Estimates for ideal, clean interfaces

| Crystal | Method | Remark | Interfacial work of separation [J/m²] |
|---|---|---|---|
| P-6m2 WN(0001) on P21/m ZrTe3(001) | ML-r2SCAN+rVV10 | - | 1.6 |
| LiGa(100) [Fd-3m] deposited on CoSi(100) [P213] | ML-r2SCAN+rVV10 | - | 2.4 |
| NbB2(0001) [P6/mmm] deposited on KYS2(0001) [R-3m] | ML-r2SCAN+rVV10 | this method failed a lab check: work of separation | 0.5 |
| ZrO2(110) [Fm-3m] deposited on Lu2Sn2O7(110) [Fd-3m] | ML-r2SCAN+rVV10 | - | 2 |